Estimates, from a fitted model

# ML-estimated lattice parameter a [Å]; ML-estimated Debye temperature θ_D [K]; ML-estimated enthalpy of formation [eV/atom]; ML-estimated volume per atom [Å³]
hexagonal NaRb<sub>3</sub>Re<sub>2</sub>O<sub>9</sub> (space group P6<sub>3</sub>/mmc): 6.53 228 -1.98 17.47
tetragonal Ca<sub>2</sub>Pt (space group I4/mcm): 7.34 214 -0.75 27.1
K8Ga5H15 (space group Fd-3): 9.35 257 -0.30 18.46
trigonal CuSe<sub>3</sub> (space group P-3c1): 7.15 215 -0.07 22.3
tetragonal Br<sub>2</sub>NPrRh<sub>2</sub> (space group I4/mmm): 7.41 204 -0.94 21.2
tetragonal Gd<sub>6</sub>MgAl<sub>7</sub>Ni<sub>2</sub>Ge<sub>4</sub> (space group P4/mbm): 7.92 341 -0.74 19.69
tetragonal PrTaS<sub>4</sub> (space group I4<sub>1</sub>/acd): 8.78 270 -1.64 22.1
cubic HgSn<sub>2</sub>S<sub>5</sub> (space group Fd-3m): 11.04 207 -0.45 22.7
Zr2CuTe3 (space group P63/mmc): 4.216 241 -0.88 23.9
rhombohedral NiPdI<sub>6</sub> (space group R-3): 7.29 134 -0.26 33.0
tetragonal Ho<sub>1.2</sub>Sm<sub>0.8</sub>TeO<sub>2</sub> (space group I4/mmm): 4.017 261 -3.23 19.39
MnS0.98O0.02 (space group Fm-3m): 5.364 365 -1.05 17.99
tetragonal Li<sub>0.83</sub>Ag<sub>0.17</sub>GaSe<sub>2</sub> (space group I-42d): 6.036 243 -0.94 23.0
cubic Sr<sub>2</sub>Fe<sub>1.34</sub>Re<sub>0.66</sub>O<sub>6</sub> (space group Fm-3m): 5.516 416 -2.43 12.24
cubic Fe<sub>2</sub>AlGa (space group Fm-3m): 5.109 458 -0.24 12.63
cubic TbAl<sub>3</sub>Ba<sub>2</sub>O<sub>8</sub> (space group Pn-3m): 8.29 413 -3.50 15.49
tetragonal Cs<sub>4</sub>Cd<sub>2</sub>PbF<sub>12</sub> (space group I4<sub>1</sub>/amd): 8.58 202 -2.65 19.24
tetragonal Na<sub>2</sub>CoP<sub>2</sub>O<sub>7</sub> (space group P-42<sub>1</sub>m): 8.27 417 -2.37 12.67
YAl2.3Si0.7 (space group P63/mmc): 6.83 459 -0.55 18.98
tetragonal Nb<sub>0.85</sub>Hf<sub>0.15</sub>As (space group I4<sub>1</sub>md): 3.740 422 -0.78 17.59
cubic TlZn<sub>3</sub>H (space group Pm-3m): 4.546 189 0.09 15.95
hexagonal Cs<sub>6</sub>CdO<sub>4</sub> (space group P6<sub>3</sub>mc): 8.19 135 -1.29 28.0
tetragonal Er<sub>2</sub>Ge<sub>2</sub>N (space group P4/mbm): 6.133 330 -1.08 18.24
cubic Ni<sub>0.3</sub>Cu<sub>0.7</sub>Al<sub>2</sub>O<sub>4</sub> (space group Fd-3m): 8.34 676 -2.75 9.35